compound & symmetry & theory & static dielectric constant ε0 \\
\hline
olivine-type Mg2GeS4 & - & ML-r²SCAN & 9.2 \\
Ga2BiS4 & P4/nnc, No. 126 & ML-r²SCAN & 14.9 \\
PaRb2CsO4 & P1, No. 1 & ML-r²SCAN & 12.1 \\
IrSc2Ba3O9 & P-3m1, No. 164 & ML-r²SCAN and HSE06 & 27.3 \\